According to ML-r²SCAN, Pd8Zn (I4/mmm) has a ħω_p (intraband, unscreened) of 5.86 eV. According to ML-r²SCAN, CaAg2Au4 (I4/mmm) has a ħω_p (intraband, unscreened) of 5.52 eV.